# Values estimated by a neural network for materials that may not exist (not first-principles results)

When Al0.75Ga0.25As/GaP0.6875Sb0.3125 on In0.3125Ga0.6875As0.5P0.5(001) is calculated with ML-HSE06+SOC (remark: this method failed a lab check), the valence band offset of Al0.75Ga0.25As with respect to GaP0.6875Sb0.3125 is -0.6 eV.
When the GaN/Cd0.1875Zn0.8125O heterojunction on GaN(0001) is calculated with ML-HSE06+SOC (remark: this method failed a lab check), the valence band offset of GaN with respect to Cd0.1875Zn0.8125O is -0.2 eV.
When the Zn0.4375Cd0.5625Se/CdS heterojunction on AlAs0.5625Sb0.4375(110) is calculated with ML-HSE06+SOC (remark: this method failed a lab check), the valence band offset of Zn0.4375Cd0.5625Se with respect to CdS is 0.6 eV.
We ran ML-HSE06+SOC on Zn0.25Cd0.75S0.875Se0.125/In0.75Al0.25As0.9375P0.0625 on Hg0.3125Cd0.6875S(001) (remark: this method failed a lab check) and found that its valence band offset of Zn0.25Cd0.75S0.875Se0.125 with respect to In0.75Al0.25As0.9375P0.0625 is -1.2 eV.
When the AlAs0.0625Sb0.9375/In0.8125Ga0.1875As0.8125Sb0.1875 heterojunction on In0.625Al0.375As(001) is calculated with ML-HSE06+SOC (remark: this method failed a lab check), the valence band offset of AlAs0.0625Sb0.9375 with respect to In0.8125Ga0.1875As0.8125Sb0.1875 is 0.0 eV.
When the Hg0.3125Zn0.5625Mg0.125S/In0.5Al0.5As heterojunction on InP(001) is calculated with ML-HSE06+SOC (remark: this method failed a lab check), the valence band offset of Hg0.3125Zn0.5625Mg0.125S with respect to In0.5Al0.5As is -0.7 eV.
When In0.25Ga0.75As/In0.125Al0.875P on In0.6875Al0.3125P(001) is calculated with ML-HSE06+SOC (remark: this method failed a lab check), the valence band offset of In0.25Ga0.75As with respect to In0.125Al0.875P is 0.8 eV.
We ran ML-HSE06+SOC on the GaAs0.625P0.375/In0.5625Ga0.4375P heterojunction on GaAs(110) (remark: this method failed a lab check) and found that its valence band offset of GaAs0.625P0.375 with respect to In0.5625Ga0.4375P is 0.3 eV.